ZnBe₃Se₄ [R3m], (101̄4) face
functional: ML-DFT-r2SCAN
E_surf: 0.54 J/m^2

Zn4Ti2O3P3 [P-3m1]
functional: ML-DFT-r2SCAN
elastic shear modulus: 46.6 GPa